Formula, Space group, Case, Functional, Remark, Result
TiO1.22Zr0.52 on a 4H-SiC substrate, -, -, ML-r2SCAN with hybrid band edges, a learned potential made the glass; this method failed a lab check, electron barrier -0.28 eV
CuAgF5, C2/c, -, ML-r²SCAN, -, mean electron mass 1.36 m_e
Mg2YInO5, P21/c, "(001) surface, from the bulk band edges", ML-HSE06, -, ionization energy 6.82 eV
MgBeTe2, I-42d, "neutral Be vacancy, Be-rich", ML-r2SCAN+rVV10, -, defect formation energy 2.72 eV
Sr2TiGeO6, Fm-3m, In interstitial defect, "an ML model of the study of a defect (r2SCAN, against HSE06's band edges)", further charges may be stable, "defect's formation energy in mid-gap, under the growth that favours it 5.82 eV"
Ta3TlV3GaN4, P63/mmc, -, ML-HSE06, -, estimated band gap 0.00 eV
Ag(001) on B2O3(01−11) (trigonal boria structure), -, -, ML-r2SCAN+rVV10 with HSE06 band edges, -, electron barrier 2.72 eV
K5TaO5, C2/m, "(100) surface, from the bulk band edges", ML-r²SCAN, -, ionization energy 2.20 eV
Al, Fm-3m, dilute Ta solute, ML-r²SCAN, -, heat of solution from its element -0.74 eV
RbYP4O12, P21/c, -, ML-r²SCAN, -, shear modulus 30.9 GPa
HfTaMoO6, P63, evaluated at temperature T = 300 K, ML-r2SCAN+U, -, isotopically pure lattice thermal conductivity 10.5 W/(m K)
MgSiO3 on a Ge substrate, -, -, ML-r2SCAN with hybrid band edges, a learned potential made the glass; this method failed a lab check, electron barrier 3.57 eV
Cu(111)/La2SiO5(−101) (X1 oxyorthosilicate structure) stack, -, -, ML-r2SCAN+rVV10 with HSE06 band edges, -, electron barrier 2.84 eV
Hg0.75Mg0.25Se0.375Te0.625/Si0.6875Ge0.1875Sn0.125 on Ge(001), -, -, ML-HSE06 + SOC, this method failed a lab check, electron barrier from the first layer into the second 0.42 eV
Zn4Cu3Ag, P4/mmm, -, ML-r²SCAN, -, bulk modulus 124 GPa
MgIn2C, Amm2, (100) surface, ML-r²SCAN, -, surface energy 0.46 J/m2
Ag3In on InGaAs2(001), -, -, ML-r²SCAN, -, interface energy 0.64 J/m²
BaGe2O2N2, Pbcn, (112) surface, ML-r²SCAN, -, surface energy 1.03 J/m2
a-Si0.6Y0.24Na0.09B0.07O1.71, -, -, ML-r2SCAN+rVV10, a learned potential made the glass, formation energy -3.13 eV/atom
Zn5GeSb, P4/mmm, (101) surface, ML-r2SCAN+rVV10, -, work function 4.30 eV
Fe3Co24PSe32, R-3, -, ML-r²SCAN, -, estimated band gap 0.00 eV
GaAs1−xSbx (x = 0.0625)/AlAs1−xPx (x = 0.25) on InP(001), -, -, ML-HSE06 + SOC, this method failed a lab check, hole barrier from the first layer into the second 0.67 eV
K4Mo2O7(O2), Cm, -, ML-r2SCAN+rVV10, -, estimated band gap 3.24 eV
Ni3ZnCoO6, Cc, -, ML-r2SCAN+U, -, energy of formation -1.22 eV/atom